Values estimated by a neural network for possibly hypothetical materials

| Crystal | Space group | Method | Elastic constant C$_{13}$ [GPa] |
|---|---|---|---|
| BaYNiS3 | Cmcm | ML-r2SCAN | 32 |